Compound & Space group & System & Functional & Remark & Result \\
\hline
Ga(010) on Nb2O5(110) (B-type pentoxide structure) & - & - & ML-r2SCAN+rVV10 with HSE06 band edges & - & Schottky barrier Φ$_n$ 0.7 eV \\
amorphous Sb29As7Te64 & - & - & ML-r2SCAN & a learned potential made the glass & DC dielectric constant 42 \\
LaYTe3 & Pmmn & - & ML-HSE06 & - & predicted VBM–CBM gap 0.5 eV \\
Na$_5$In$_5$Ge$_5$Te$_8$Se$_{12}$ & C2 & - & ML-r2SCAN+rVV10 & - & modulus of elasticity in shear 9 GPa \\
Y$_2$Bi & P6$_3$/mmc & neutral missing bismuth atom (VBi), Bi-rich & ML-r2SCAN & - & formation energy 3.7 eV \\
Co4BiSb3Mo3RhO24 & P3m1 & - & ML-r2SCAN+U & - & modulus of elasticity in shear 47 GPa \\
Ge/In0.125Al0.875As on Al0.9375Ga0.0625As(001) & - & - & ML-HSE06+SOC & this method failed a lab check & valence band discontinuity ΔE$_v$ (positive if higher in Ge) 1.1 eV \\
ScIr on top of Si(110) & - & - & ML-r2SCAN & - & interface energy 0.5 J/m² \\
amorphous Fe62Zn38 oxide & - & - & ML-r2SCAN & a learned potential made the glass & DC dielectric constant 15 \\
rhombohedral Ni$_3$S$_2$(01-12) on cubic NaCl(110) & - & - & ML-r2SCAN+rVV10 with HSE06 band edges & this method failed a lab check & Schottky barrier Φ$_n$ 2.6 eV \\
(321)-oriented Al$_2$In$_5$WN$_9$ surface & I-42d & - & ML-r2SCAN+rVV10 & - & ionization potential (IP) 5.2 eV \\
Ru$_6$Ga$_5$Ge & P-3m1 & - & ML-r2SCAN & - & electron-phonon resistivity at 300 K 9 uOhm cm \\